Estimates from a network trained on simulations for known or invented materials

## BaLaScZrO6 (No. 11)
ML-HSE06, on the structure from r2SCAN results
optical dielectric constant ε_∞ calculated with HSE06: 4.31